Properties predicted by machine learning for possibly hypothetical materials (not simulated directly).

| crystal | symmetry | case | method | remark | result |
|---|---|---|---|---|---|
| BaCa2(CO3)2F2 | Cmcm | S on F's site | ML-HSE06 | further charges may be stable | transition level above valence band (0/-1) 3.05 eV |
| Ta10P7 | C2/m | (131) surface | ML-LDA | - | work function 4.34 eV |
| rhombohedral LaRhB2O6 | No. 148 | interchange of one Rh atom and one B atom, charge: 0 | ML-r2SCAN | - | energy to exchange two nearby atoms 3.25 eV |
| tetragonal Cu2La2SrO7 | No. 139 | - | ML-r2SCAN | without LO-TO splitting | top optical phonon 596 cm⁻¹ |
| tetragonal Pt3RuCa2As4 | No. 115 | - | ML-r2SCAN | - | plasma frequency 3.40 eV |
| monoclinic Mn14H20N4S | No. 4 | - | ML-r2SCAN+rVV10 | - | mean electron mass 5.3 electron masses |
| hexagonal MgHf5Sb3 | No. 193 | (10-10) slab | ML-r2SCAN | - | work function 4.06 eV |
| amorphous tungsten-magnesium-nickel (43 at.% W, 30 at.% Mg and 27 at.% Ni) | - | - | ML-r2SCAN | a learned potential made the glass | formation energy 0.28 eV/atom |
| P2_13 RuSi(100) contacted by Pm-3m TiRu(100) | - | - | ML-r2SCAN+rVV10 with HSE06 band edges | this method failed a lab check | electron barrier 0.44 eV |
| tetragonal Cd2GeTe4 | No. 111 | - | ML-r2SCAN | - | electronic permittivity by r2SCAN 9.3 |
| monoclinic Au18Ga9AlHf3Ca4 | No. 15 | - | ML-r2SCAN | - | shear modulus 31.6 GPa |
| cubic InFe16Zn4Zr3 | No. 215 | (221) slab | ML-r2SCAN | - | surface energy 2.08 J/m² |